Estimates for ideal, clean interfaces

face-centered cubic Ag (111)/tetragonal Ti5Te4 (110) interface / ML-predicted r²SCAN+rVV10 / work of separation 1 J/m²
Pm-3m Pd3Sn(100) on Cmcm TiSi2(010) / ML-predicted r²SCAN+rVV10 / work of separation 4.2 J/m²
R-3m Ti5Al2C3(0001) on Cmcm BaZnOS(010) / ML-predicted r²SCAN+rVV10 (remark: this method failed a lab check: work of separation) / work of separation 1.7 J/m²
rhombohedral NiS (02-21)/tetragonal CuAu (101) interface / ML-predicted r²SCAN+rVV10 / work of separation 1.6 J/m²
TaN-terminated ε-Fe2N-type Ta2N (10−11)–Pd (001) interface / ML-predicted r²SCAN+rVV10 (remark: this method has passed no lab check, and failed one on pairs that react) / work of separation 3.8 J/m²
tetragonal Sn (110)/rhombohedral BaTiF6 (11-20) interface / ML-predicted r²SCAN+rVV10 (remark: this method failed a lab check: work of separation) / work of separation 0.3 J/m²
hexagonal MoN (11-20)/cubic YB6 (111) interface / ML-predicted r²SCAN+rVV10 / work of separation 2.9 J/m²
rhombohedral NaInSe2 (10-14)/tetragonal CuGaTe2 (110) interface / ML-predicted r²SCAN+rVV10 / work of separation 0.4 J/m²
Pm-3m KHgF3(100) on P-3m1 MgCl2(0001) / ML-predicted r²SCAN+rVV10 / work of separation 0.2 J/m²
I4/mmm SrGa4(112) on Fm-3m NaBr(100) / ML-predicted r²SCAN+rVV10 (remark: this method failed a lab check: work of separation) / work of separation 0.3 J/m²
cubic MgPd (111)/rutile CoF2 (100) interface / ML-predicted r²SCAN+rVV10 (remark: this method failed a lab check: work of separation) / work of separation 1.4 J/m²
pyrite-type PdSb2 (111)/cubic Na2S (111) interface / ML-predicted r²SCAN+rVV10 (remark: this method failed a lab check: work of separation) / work of separation 1.1 J/m²